A machine-learned model estimated all of the following values to approximate the stated functional; they are not calculations or measurements. Some random noise has been added.

The surrogate r2SCAN functional places the work of separation after relaxation for In(101) deposited over N impurities at 1.1e15 cm⁻² on VSi-ended V3Si(001) (A15 structure) (remark: not checked against measurements) at about 0.6 J/m².
For SiC(11-20) (4H structure) coated with Sn(100), with 7.5 atoms of P per square nanometre at the boundary (remark: not checked against measurements), the impurity-modified work of separation at the surrogate r2SCAN level of theory is 0.54 J/m².
If surrogate r2SCAN+rVV10 is used for a layer of Os(0001) on a substrate of ZnO(10-10) (wurtzite structure) with 0.38 ML of S sandwiched between them (remark: this method failed a lab check: a work of adhesion's change between two substrates), the resulting work of separation is about 0.39 J/m².
The interfacial work of separation that surrogate r2SCAN assigns to lithium niobate-type LiTaO3(11-20) coated with Ni(001), with 3/4 ML of F at the boundary (remark: not checked against measurements) is about 0.6 J/m2.
Here the impurity-modified work of separation for the Sn(100)/ruthenium diboride-type OsB2(210) junction incorporating S impurities at 1.2e15 cm⁻² (remark: this method has passed no lab check, and failed one on pairs that react) is given by surrogate r2SCAN+rVV10 as about 0.7 J/m².
For the work of separation (relaxed separated slabs minus the joined interface, per unit area, with the impurity on its preferred side) for an overlayer of Ni(111) on TaN-ended TaN(11-21) (ε-TaN structure) with N at an areal density of 1.9 nm^-2 at the buried interface (remark: not checked against measurements), the surrogate r2SCAN value is about 3.10 J/m².
For the relaxed separation energy per unit area of the K(110)/C-ended ζ-Fe2N-type W2C(110) interface with B at an areal density of 10.0 nm^-2 (remark: not checked against measurements), surrogate r2SCAN yields about 0.8 J/m2.
